Estimates for ideal, clean interfaces

1. Al(100) on a BaCu2Se2(001) substrate: ML-r2SCAN+rVV10 (remark: this method failed a lab check: work of separation) work of separation 1.74 J/m^2